Approximate values: calculated results with some random noise added.

At the approximate dielectric-dependent hybrid + spin-orbit coupling level, the conduction band offset (LaAl₀.₂₅Sc₀.₇₅O₃ relative to CaZrO₃) for CaZrO3/LaAl0.25Sc0.75O3 on BaTiO3(001) (remark: this method failed a lab check: barrier for electrons) is about 0.9 eV.
We report the approximate DFT (r2SCAN) (−/2−) CTL above the VBM for a defect pair of indium replacing tin and gallium replacing tin in rutile SnO₂ as about 0.78 eV.
With the approximate DFT (r2SCAN) functional, the 3D migration energy Em (upper bound) for potassium interstitial migration in orthorhombic YF₃ (1+ charge state) works out to about 1.38 eV.
The conduction band offset (Mo₀.₂₅W₀.₇₅S₂ relative to SiH) that approximate r2SCAN+rVV10 with HSE06 band edges assigns to Mo0.25W0.75S2 on SiH is -1.65 eV.
The E_seg (relative to bulk InP) for the Mg-for-Al or Mg-for-In substitution at the heterointerface of In₀.₅Al₀.₅As on (001)-oriented InP (areal density 1.43 × 10¹⁴ cm⁻²), according to approximate hybrid DFT (HSE06), is -0.1 eV.
Q: What is the approximate r2SCAN+rVV10 ideal work of separation for K (110) on a Mo-terminated Mo₃Si (001) substrate? A: about 0.9 J m-2.
Entry for a defect pair of a fluorine interstitial and boron replacing gallium in GaN (remark: B_Ga–F_i can rearrange into a lower defect; F_i can rearrange into a lower defect): approximate DFT (r2SCAN) E_bind (B(Ga)× + Fᵢ′ ⇌ (B(Ga)–Fᵢ)′, energy released on pairing) = -0.33 eV.
The value we adopt for the approximate r2SCAN+rVV10 with HSE06 band edges conduction band offset (CaMoO₄ relative to TiO₂) of the CaMoO₄ (001)/TiO₂ (112) [I4₁/amd] heterojunction is about 0.5 eV.
The change in electron Schottky barrier height that approximate r2SCAN (VASP, unrelaxed, k points: 4) assigns to P for Si in the film (site 2, with 4 Co and 2 Si as neighbours) at a contact of amorphous Co0.50Si0.50 on Si, sample 1 is -0.09 eV.
The short answer is that the approximate hybrid DFT (HSE06) E_bind (neutral pair from neutral constituents, energy released on pairing) for a defect pair of aluminum replacing gallium and aluminum replacing gallium in beta-Ga₂O₃ (C2/m, monoclinic) is -0.3 eV.
With approximate DFT (r2SCAN), the E_seg (relative to bulk AlN) for O in place of N at the interface of AlN on GaN(0001) (0.71×10¹⁴ per cm²) is about 0.05 eV.
Approximate DFT (r2SCAN) | largely disordered AgBa on amorphous ZrO2 (remark: a learned potential made the glass) | unrelaxed Wad | 2.22 J m-2
